These calculated values have been blurred a little, so none is exact

## α-Al2O3 (space group R-3c), C on O's site next to Ca on Al's site
approximate HSE results
binding energy (positive if they attract) (between neutral defects): 2.18 eV

## 2H-WS2 (space group P63/mmc), C on S's site
approximate HSE results
transition level above valence band (-1/-2): 1.95 eV